{"compound": "amorphous lanthanum zirconium oxide (La0.96Zr0.04O1.52)", "method": "ML-r²SCAN", "remark": "a learned potential made the glass", "DC dielectric constant": 26.7}
{"compound": "Mg2Ho3Se6", "space_group": "C2/m, #12", "method": "ML-r²SCAN", "bulk resistivity at room temperature [μΩ·cm]": 45.9}
{"compound": "cubic SrO(100) on a cubic Si(110) substrate, lattice match 3", "method": "ML-r²SCAN+rVV10 with HSE06 band edges", "VBM of SrO relative to Si [eV]": -2.47}
{"compound": "Ti-Zr-B metallic glass (31 at.% Zr and 25 at.% B, balance Ti)", "method": "ML-r²SCAN", "remark": "a learned potential made the glass", "energy of formation from the elements [eV atom⁻¹]": -0.16}
{"compound": "ZnTe", "system": "palladium atom occupying a zinc lattice site", "method": "an ML model of the study of a defect (r²SCAN, against HSE06's band edges)", "remark": "further charges may be stable", "mid-gap defect formation energy in the most favourable chemical-potential limit [eV]": 0.90}
{"compound": "Al7BN8", "space_group": "Cm, #8", "system": "beryllium atom occupying a boron lattice site", "method": "ML-DD-RSH-CAM", "remark": "further charges may be stable", "(0/-) defect level above the top of the valence band [eV]": 1.36}
{"compound": "a-SiO2/(Ba,In)Ox/a-HfO2 (Ba:In = 75:25 in the interlayer)", "method": "ML-r²SCAN", "remark": "a learned potential made the glass; this method failed a lab check; the HfO2 is largely crystalline", "threshold voltage shift [V]": -1.149}
{"compound": "CuZn(110)–trigonal boria-structured B2O3(01−11) interface", "method": "ML-r²SCAN+rVV10 with HSE06 band edges", "Schottky barrier to the conduction band [eV]": 3.25}
{"compound": "amorphous indium gallium zirconium oxide (In0.54Ga0.35Zr0.11O1.555)", "method": "ML-r²SCAN+rVV10", "remark": "a learned potential made the glass", "E [GPa]": 113}
{"compound": "CuHfO3", "space_group": "P-1", "method": "ML-HSE06, on the structure from r²SCAN+U", "electronic part of the relative permittivity (εel)": 4.49}
{"compound": "monoclinic Ba2TiO4", "system": "vanadium atom occupying a titanium lattice site, in the growth regime where the defect forms most readily", "method": "ML-r²SCAN with HSE06 band edges", "remark": "further charges may be stable", "formation energy with the Fermi level at midgap [eV]": -1.02}
{"compound": "YBi2O4Cl", "space_group": "P312, #149", "method": "ML-r²SCAN", "static εr": 25.5}
{"compound": "Ba2CoF4", "space_group": "Pnma", "system": "(101) surface, from the bulk band edges", "method": "ML-r²SCAN+U", "E_vac − E_VBM [eV]": 3.28}
{"compound": "HfIrGe", "space_group": "Pnma, #62", "system": "(101) surface", "method": "ML-r²SCAN", "E_vac − EF [eV]": 4.00}
{"compound": "Si0.71875Ge0.28125–Si0.90625Sn0.09375 heterointerface (substrate: Si0.25Ge0.75(001))", "method": "ML-HSE06 + SOC", "remark": "this method failed a lab check", "CBM of Si0.90625Sn0.09375 relative to Si0.71875Ge0.28125 [eV]": -0.02}
{"compound": "Ba3Sn4Ge2", "space_group": "Pnma", "system": "(001) surface, from the bulk band edges", "method": "ML-HSE", "E_vac − E_VBM [eV]": 3.33}
{"compound": "Al5Ga6Cu15Sn4O30", "space_group": "P-1, #2", "method": "ML-DD-RSH-CAM with spin-orbit coupling", "estimated Eg [eV]": 2.95}
{"compound": "β-Al0.25In0.25Ga1.5O3/β-AlIn0.25Ga0.75O3 on β-Ga2O3(−201)", "method": "an ML model of a dielectric-dependent hybrid + SOC", "remark": "this method failed a lab check", "CBM of β-AlIn0.25Ga0.75O3 relative to β-Al0.25In0.25Ga1.5O3 [eV]": 0.52}
{"compound": "KNaZrBr6", "space_group": "P-31c, #163", "method": "ML-r²SCAN+rVV10", "average electron effective mass [m0]": 11.3}
{"compound": "Zr2AlZn2In4Rh9", "space_group": "P-1, #2", "method": "ML-r²SCAN", "unscreened plasma frequency [eV]": 3.32}
{"compound": "K5LiGe2O7", "space_group": "P21/c", "system": "(023) surface", "method": "ML-r²SCAN", "E_vac − E_VBM [eV]": 3.88}
{"compound": "Sc(0001) on Pt2Si(112) (ThH2 structure)", "method": "ML-r²SCAN+rVV10", "remark": "this method failed a lab check", "reversible work per unit area to separate the interface into two free surfaces [J/m2]": 4.26}
{"compound": "Li2AuSi3", "space_group": "P63/mmc, #194", "method": "ML-PBEsol + SOC", "bulk resistivity at room temperature [μΩ·cm]": 29.5}
{"compound": "Ti3NbC4", "space_group": "Cmmm", "method": "ML-r²SCAN", "bulk resistivity at room temperature [μΩ·cm]": 15.8}